Machine-learning estimates, not calculations

1. monoclinic HfO2, Zr replacing a Hf atom beside P on the O site: ML-estimated HSE06 charge-neutral pair binding energy 0.06 eV